# Machine-learning estimates (not simulated directly)

crystal, theory, interface energy [J/m²]
"ZrOs/Si (100) metal-semiconductor junction, with In segregation", ML-DFT-r2SCAN, 0.77
Y3Au2/diamond (111) metal-semiconductor junction, ML-DFT-r2SCAN, 2.66
Nb4N5/3C-SiC (110) metal-semiconductor junction, ML-DFT-r2SCAN, 2.24
ZrCo2 on GaAs(001), ML-DFT-r2SCAN, 0.49
Cu3Se2/GaAs (100) metal-semiconductor junction, ML-DFT-r2SCAN, 0.40
Nb3Sn/InGaP2 (001) metal-semiconductor junction, ML-DFT-r2SCAN, -0.08
PdGa/SiGe (100) metal-semiconductor junction, ML-DFT-r2SCAN, 0.87
Zr on AlSb(001), ML-DFT-r2SCAN, -0.38
Sc2Pt on AlGaN2(0001), ML-DFT-r2SCAN, -0.70
PdGa5 on Ge(001), ML-DFT-r2SCAN, 0.54
TiCr2 on GaSb(110), ML-DFT-r2SCAN, 0.56
CoSi2/Cd2SeTe (001) metal-semiconductor junction, ML-DFT-r2SCAN, 1.58
Ti2AlN on AlP(110), ML-DFT-r2SCAN, -0.01
Cr3Ge/4H-SiC (0001) metal-semiconductor junction, ML-DFT-r2SCAN, 2.46
RhSb on ZnO(000-1), ML-DFT-r2SCAN, 1.37
ErSi/Ga2AsSb (001) metal-semiconductor junction, ML-DFT-r2SCAN, -0.11
Hf5Ge3 on Cd2SeTe(110), ML-DFT-r2SCAN, 0.36
Re3B/AlGaAs2 (110) metal-semiconductor junction, ML-DFT-r2SCAN, 1.86
ScNi/In2AsP (001) metal-semiconductor junction, ML-DFT-r2SCAN, -0.83
"Ni3B/Si (111) metal-semiconductor junction, with Sn segregation", ML-DFT-r2SCAN, 0.18
"YNi on Si(001), with segregated Sb", ML-DFT-r2SCAN, -0.74
YCu5 on CdZnTe2(110), ML-DFT-r2SCAN, 0.16
LaGe on ZnO(0001), ML-DFT-r2SCAN, -4.03
MgIr2/c-BN (001) metal-semiconductor junction, ML-DFT-r2SCAN, 3.90
NiGe/AlAs (001) metal-semiconductor junction, ML-DFT-r2SCAN, 1.23
TiFe/Ge (100) metal-semiconductor junction, ML-DFT-r2SCAN, 0.84
ZrH/AlN (0001) metal-semiconductor junction, ML-DFT-r2SCAN, 1.47
ScIr/GaN (0001) metal-semiconductor junction, ML-DFT-r2SCAN, 1.30
IrSi/In2AsP (001) metal-semiconductor junction, ML-DFT-r2SCAN, 1.25
Ta5Si3/AlN (000-1) metal-semiconductor junction, ML-DFT-r2SCAN, 2.82
ScPd/β-Ga2O3 (-201) metal-semiconductor junction, ML-DFT-r2SCAN, -3.84
Mg/In2AsP (001) metal-semiconductor junction, ML-DFT-r2SCAN, -0.44